{"compound": "tetragonal HfRuPdGa", "space_group": "I-4m2", "method": "ML-r²SCAN", "elastic constant (C11) [GPa]": 257}
{"compound": "monoclinic Bi2BaS4", "space_group": "C2/m", "method": "ML-r²SCAN", "elastic constant (C11) [GPa]": 51}
{"compound": "TaVLa", "space_group": "Cmcm", "method": "ML-r²SCAN", "elastic constant (C11) [GPa]": 110}
{"compound": "triclinic Ni2InSbO6", "space_group": "P-1", "method": "ML-r²SCAN", "elastic constant (C11) [GPa]": 297}
{"compound": "cubic HoMg2", "space_group": "Fd-3m", "method": "ML-r²SCAN", "elastic constant (C11) [GPa]": 75}
{"compound": "cubic Ti3SiC", "space_group": "Pm-3m", "method": "ML-r²SCAN", "elastic constant (C11) [GPa]": 301}
{"compound": "CsOsO3N", "space_group": "Pnma", "method": "ML-r²SCAN", "elastic constant (C11) [GPa]": 26}
{"compound": "tetragonal NiNb2O6", "space_group": "P42/mnm", "method": "ML-r2SCAN+U", "elastic constant (C11) [GPa]": 251}
{"compound": "orthorhombic TiCoNiPd", "space_group": "Pmmm", "method": "ML-r²SCAN", "elastic constant (C11) [GPa]": 288}
{"compound": "monoclinic Zr2NiRh", "space_group": "P21/m", "method": "ML-r²SCAN", "elastic constant (C11) [GPa]": 197}
{"compound": "rhombohedral Ra3Ru2IrO9", "space_group": "R-3m", "method": "ML-r²SCAN", "elastic constant (C11) [GPa]": 200}
{"compound": "orthorhombic Ca4GaInN2", "space_group": "Amm2", "method": "ML-r²SCAN", "elastic constant (C11) [GPa]": 106}
{"compound": "orthorhombic LaPd2Si3", "space_group": "Cmcm", "method": "ML-r²SCAN", "elastic constant (C11) [GPa]": 187}
{"compound": "monoclinic Zn2Ge3Se7S", "space_group": "C2/c", "method": "ML-r2SCAN+rVV10", "elastic constant (C11) [GPa]": 54}
{"compound": "trigonal LaFeNiIr2Ru4", "space_group": "P-3m1", "method": "ML-r²SCAN", "elastic constant (C11) [GPa]": 353}
{"compound": "monoclinic ZnF2", "space_group": "C2/m", "method": "ML-r²SCAN", "elastic constant (C11) [GPa]": 132}
{"compound": "Ba3La3Zn8", "space_group": "Immm", "method": "ML-r²SCAN", "elastic constant (C11) [GPa]": 57}
{"compound": "orthorhombic BeSrTa2O7", "space_group": "Immm", "method": "ML-r²SCAN", "elastic constant (C11) [GPa]": 366}
{"compound": "CoY4O8", "space_group": "C2/m", "method": "ML-r2SCAN+U", "elastic constant (C11) [GPa]": 248}
{"compound": "cubic Ca3LaO", "space_group": "Pm-3m", "method": "ML-r²SCAN", "elastic constant (C11) [GPa]": 62}
{"compound": "MgMnSc2S6", "space_group": "R-3", "method": "ML-r2SCAN+U", "elastic constant (C11) [GPa]": 130}
{"compound": "tetragonal Ru2MoAl", "space_group": "P4/mmm", "method": "ML-r²SCAN", "elastic constant (C11) [GPa]": 422}
{"compound": "monoclinic TaCrO4", "space_group": "C2/m", "method": "ML-r2SCAN+U", "elastic constant (C11) [GPa]": 323}
{"compound": "hexagonal V4ZnGaC2", "space_group": "P-6m2", "method": "ML-r²SCAN", "elastic constant (C11) [GPa]": 350}
{"compound": "triclinic Mn6H7CdI2NO", "space_group": "P-1", "method": "ML-r2SCAN+rVV10", "elastic constant (C11) [GPa]": 53}
{"compound": "tetragonal Sr2Pt4AlGe3", "space_group": "P-4m2", "method": "ML-r²SCAN", "elastic constant (C11) [GPa]": 157}
{"compound": "LiO2", "space_group": "P21/c", "method": "ML-r²SCAN", "elastic constant (C11) [GPa]": 74}
{"compound": "tetragonal CaAu2GaAl", "space_group": "P4/nmm", "method": "ML-r²SCAN", "elastic constant (C11) [GPa]": 122}
{"compound": "orthorhombic Ba3SrCa4Hg2Te10", "space_group": "Cmcm", "method": "ML-r²SCAN", "elastic constant (C11) [GPa]": 63}
{"compound": "Ba3Cr2S6", "space_group": "Cmmm", "method": "ML-r2SCAN+rVV10", "elastic constant (C11) [GPa]": 103}
{"compound": "hexagonal K2PdS", "space_group": "P63/mmc", "method": "ML-r²SCAN", "elastic constant (C11) [GPa]": 55}
{"compound": "Hf2ZrIn3Co2NiRu3", "space_group": "P-4m2", "method": "ML-r²SCAN", "elastic constant (C11) [GPa]": 283}